Learned estimates of DFT results for real and hypothetical materials (not first-principles results)

ML-r2SCAN+rVV10 run on FeAsTe in No. 4, (010) facet finished: surface energy = 1.10 J/m2
ML-r²SCAN run on Sm4Pt2W in Fd-3m, (111) surface finished: surface energy = 1.14 J/m2
ML-r2SCAN+rVV10 run on Si24OTe47 in No. 1, (1-10) facet finished: surface energy = 0.22 J/m2
ML-r2SCAN+rVV10 run on ZnBe2V2O8 in No. 147, (0001) facet finished: surface energy = 0.67 J/m2
ML-r²SCAN run on TiCo4 in C2/m, (001) surface finished: surface energy = 2.42 J/m2
ML-r²SCAN run on Sr2NiF6 in No. 136, (103) facet finished: surface energy = 0.55 J/m2
ML-r²SCAN run on BiFeCl4 in No. 126, (210) facet finished: surface energy = 0.07 J/m2
ML-r²SCAN run on Y2Pd6P3 in No. 189, (11-21) facet finished: surface energy = 1.24 J/m2
ML-r²SCAN run on Ca4SiN4 in No. 14, (10-4) facet finished: surface energy = 1.10 J/m2
ML-r²SCAN run on Dy3Cu3Si2 in No. 63, (041) facet finished: surface energy = 1.28 J/m2
ML-r²SCAN run on MgTcMoOs in No. 111, (201) facet finished: surface energy = 2.56 J/m2
ML-r²SCAN run on Nb4P3 in No. 220, (332) facet finished: surface energy = 1.69 J/m2